Machine-learning estimates, not calculations

m-zirconium dioxide, lithium-zinc pair (Li_i–Zn_Zr) by ML-DFT-HSE06 (remark: shallow levels aren't counted) -> (0/−1) charge transition level above the VBM 0.99 eV
aluminum nitride, tungsten-rhenium pair (W_Al–Re_Al) by ML-estimated DFT-HSE06 -> complex binding energy for Re_Al′ + W_Al′ -> (Re_Al-W_Al)′′ (energy cost of separating the pair) 0.78 eV
copper(I) oxide (Pn-3m), vacancy-sulfur pair (V_O–S_O) by ML-DFT-HSE06 -> complex binding energy for S_O^× + V_O^× -> (S_O-V_O)^× (energy cost of separating the pair) 0.08 eV
alpha-aluminum oxide, hydrogen-scandium pair (H_i–Sc_Al) by ML-predicted DFT-HSE06 (remark: shallow levels aren't counted) -> (+1/−1) charge transition level above the VBM 5.21 eV
MgO (Fm-3m), La migration by the vacancy mechanism, rock-salt, on Mg's site, paired with a vacancy of Mg, charge -1 by ML-predicted DFT-r2SCAN -> migration barrier 2.87 eV
rutile stannic oxide (P42/mnm), iron-tantalum pair (Fe_i–Ta_Sn) by estimated DFT-HSE06 -> complex binding energy for Ta_Sn^• + Fe_i^× -> (Ta_Sn-Fe_i)^• (energy cost of separating the pair) 0.17 eV
SiC (P63mc), Sr migration by the interstitial mechanism, 4H, charge +2 by ML-DFT-r2SCAN -> migration barrier 2.13 eV
alpha-quartz silicon dioxide, carbon-zirconium pair (C_i–Zr_Si) by estimated DFT-HSE06 -> complex binding energy for Zr_Si^× + C_i′′ -> (Zr_Si-C_i)′′ (energy cost of separating the pair) 1.37 eV
anatase TiO2 (I41/amd), C on O's site next to Zr on Ti's site by ML-estimated DFT-HSE06 (remark: shallow levels aren't counted) -> (+6/+4) charge transition level above the VBM 2.49 eV
germanium, zinc-boron pair (Zn_Ge–B_Ge) by estimated DFT-HSE06 -> complex binding energy for B_Ge′ + Zn_Ge′′ -> (B_Ge-Zn_Ge)′′′ (energy cost of separating the pair) -0.6 eV
cubic BAs (F-43m), Be on B's site next to interstitial Na by surrogate DFT-HSE06 -> complex binding energy for Be_B′ + Na_i^• -> (Be_B-Na_i)^× (energy cost of separating the pair) 0.7 eV
polar orthorhombic hafnia (Pca21), iron-sulfur pair (Fe_i–S_O) by ML-predicted DFT-HSE06 -> complex binding energy for S_O′′ + Fe_i′′ -> (S_O-Fe_i)′′′′ (energy cost of separating the pair) 0.49 eV
zinc(II) oxide, tellurium-carbon pair (Te_O–C_O) by ML-predicted DFT-HSE06 (remark: shallow levels aren't counted) -> (+4/+2) charge transition level above the VBM 0.31 eV
sinoite (disilicon dinitride oxide), nickel-vacancy pair (Ni_i–V_O) by ML-predicted DFT-HSE06 -> complex binding energy for V_O′ + Ni_i′ -> (V_O-Ni_i)′′ (energy cost of separating the pair) 1.94 eV
tetragonal germania, vacancy-bromine pair (V_Ge–Br_O) by estimated DFT-HSE06 -> complex binding energy for Br_O^• + V_Ge′′ -> (Br_O-V_Ge)′ (energy cost of separating the pair) 3.8 eV
zinc telluride, hydrogen-yttrium pair (H_i–Y_Zn) by surrogate DFT-HSE06 -> complex binding energy for Y_Zn^• + H_i^• -> (Y_Zn-H_i)^•• (energy cost of separating the pair) -0.08 eV
diamond cubic Si (Fd-3m), Fe on Si's site next to interstitial C by ML-DFT-HSE06 -> complex binding energy for Fe_Si^× + C_i^× -> (Fe_Si-C_i)^× (energy cost of separating the pair) 1.19 eV
h-boron nitride, phosphorus-hafnium pair (P_B–Hf_B) by estimated DFT-HSE06 -> complex binding energy for neutral defects (energy cost of separating the pair) 1.33 eV
gallium(III) arsenide, titanium-oxygen pair (Ti_Ga–O_As) by ML-estimated DFT-HSE06 (remark: shallow levels aren't counted) -> (0/−1) charge transition level above the VBM 1.1 eV
gallium(III) nitride, vacancy-sulfur pair (V_Ga–S_N) by ML-predicted DFT-HSE06 -> complex binding energy for S_N^• + V_Ga′′′ -> (S_N-V_Ga)′′ (energy cost of separating the pair) 2.9 eV
ordered Hf0.5Zr0.5O2 (Pc), zinc-tantalum pair (Zn_Hf–Ta_Hf), chemically ordered alloy by ML-estimated DFT-HSE06 -> complex binding energy for Ta_Hf^× + Zn_Hf′′ -> (Ta_Hf-Zn_Hf)′′ (energy cost of separating the pair) 0.15 eV
β-silicon nitride, titanium-strontium pair (Ti_Si–Sr_Si) by estimated DFT-HSE06 -> complex binding energy for Sr_Si^• + Ti_Si^× -> (Sr_Si-Ti_Si)^• (energy cost of separating the pair) 0.51 eV
bixbyite In2O3 (Ia-3), S on O's site next to Zr on In's site by ML-DFT-HSE06 -> complex binding energy for S_O^•••• + Zr_In^• -> (S_O-Zr_In)^••••• (energy cost of separating the pair) -1.31 eV
zircon-type ZrSiO4, antimony interstitial migration, q = +3 by estimated DFT-r2SCAN -> migration barrier 1.31 eV